Estimated by a model fitted to DFT

Crystal & Functional & Remark & Result \\
\hline
antifluorite Rh₂P(100)/tetragonal PrOCl(001) & ML-estimated r2SCAN+rVV10 & this method failed a lab check: work of separation & ideal work of separation (W_sep) 1.03 J/m² \\
trigonal MgBr₂(0001)/trigonal SrGeTeO₆(0001) & ML-estimated r2SCAN+rVV10 & - & ideal work of separation (W_sep) 0.28 J/m² \\
tetragonal CoPt(100)/β-Ag₂MoO₄(110) & ML-estimated r2SCAN+rVV10 & this method failed a lab check: work of separation & ideal work of separation (W_sep) 1.89 J/m² \\
Mg(0001) on CaF2(110) (fluorite structure) & ML-estimated r2SCAN+rVV10 & this method failed a lab check: a work of adhesion's change between two substrates & separation work 0.46 J/m² \\
cubic ScSb(100)/C40 NbGe₂(0001) & ML-estimated r2SCAN+rVV10 & - & ideal work of separation (W_sep) 1.87 J/m² \\
tetragonal NiSi₃P₄(100)/monoclinic TiS₃(001) & ML-estimated r2SCAN+rVV10 & - & ideal work of separation (W_sep) 0.18 J/m² \\
trigonal ZrTe₂(0001)/orthorhombic IrSi(011) & ML-estimated r2SCAN+rVV10 & - & ideal work of separation (W_sep) 0.68 J/m² \\
CsCl-type YbIn(111)/fluorite-type PtIn₂(111) & ML-estimated r2SCAN+rVV10 & - & ideal work of separation (W_sep) 1.9 J/m² \\